Throughout this document, values are a machine-learned model's estimates of what the named functional would produce, not calculations or measurements. Some random noise has been added.

Here the binding energy (cost of moving the two defects far apart, all species neutral) for an interstitial Pd atom directly beside substitutional Pt in silicon is given by surrogate HSE06 as 1.5 eV.
As for the 1NN complex of Ta substituting for Ge with a single Ba atom replacing Ge in Ge (Fd-3m), the neutral-pair binding energy (positive when the pair is more stable than its separate neutral parts) with surrogate HSE06 comes out at about 2.80 eV.
The short answer is that the surrogate HSE06 attachment energy (one extra neutral interstitial joining a neutral cluster, positive if bound) for the complex formed when an interstitial S atom joins a complex of one vacancy and two Sn on adjoining lattice sites in Ge is about 3.2 eV.
The stepwise interstitial binding energy that surrogate HSE06 assigns to a vacancy with four Be on neighbouring lattice sites in Ge with Au at an interstitial site attached (remark: all defects neutral) is about 4.2 eV.
Going by surrogate HSE06, the defect-pair binding energy (all species neutral, positive for attraction) for the nearest-neighbour configuration of Nb on the Si sublattice and interstitial vanadium in Si (Fd-3m) should be 1.8 eV.
With exchange and correlation described by surrogate HSE06, the binding energy (energy released when two neutral defects form a neutral pair) for the Li_i defect and a substitutional Pt atom in adjacent positions in the Si (Fd-3m) lattice is about 1.13 eV.
Result for Mg occupying one Si site paired with the N-on-Si substitution at nearest-neighbour distance in Si (Fd-3m), surrogate HSE06 level, binding energy (energy released when two neutral defects form a neutral pair): 2.5 eV.
